Machine-learning estimates for real and hypothetical materials

amorphous 79.5ZrO2-15.7Al2O3-4.8Li2O (mol%) | ML-r²SCAN+rVV10 (remark: a learned potential made the glass) | elastic modulus 138 GPa
a-Si40Ge17In35Se8 | ML-r²SCAN+rVV10 (remark: a learned potential made the glass) | elastic modulus 66 GPa
a-Hf0.41Ca0.38Y0.12Si0.09O1.115N0.296 | ML-r²SCAN+rVV10 (remark: a learned potential made the glass) | elastic modulus 106 GPa
amorphous La48Ta35Al17 oxide | ML-r²SCAN+rVV10 (remark: a learned potential made the glass) | elastic modulus 90 GPa
amorphous Si80W8H7O5 at 2.185 g/cm³ | ML-r²SCAN+rVV10 (remark: a learned potential made the glass) | elastic modulus 104 GPa
amorphous 73.5SnO2-18.4GeO2-8.1Y2O3 (mol%) | ML-r²SCAN+rVV10 (remark: a learned potential made the glass) | elastic modulus 116 GPa
amorphous La46Hf41Zr13 oxide | ML-r²SCAN+rVV10 (remark: a learned potential made the glass) | elastic modulus 107 GPa
amorphous 51.9SiO2-40HfO2-8.1K2O (mol%) | ML-r²SCAN+rVV10 (remark: a learned potential made the glass) | elastic modulus 70 GPa
amorphous 39.9In2O3-50.3SiO2-9.8MgO (mol%) | ML-r²SCAN+rVV10 (remark: a learned potential made the glass) | elastic modulus 93 GPa
amorphous Hf36Al36Bi28 oxide | ML-r²SCAN+rVV10 (remark: a learned potential made the glass) | elastic modulus 105 GPa
amorphous 79TeO2-21HfO2 (mol%) | ML-r²SCAN+rVV10 (remark: a learned potential made the glass) | elastic modulus 54 GPa
a-B29C48Pd23 (2.970 g/cc) | ML-r²SCAN+rVV10 (remark: a learned potential made the glass) | elastic modulus 384 GPa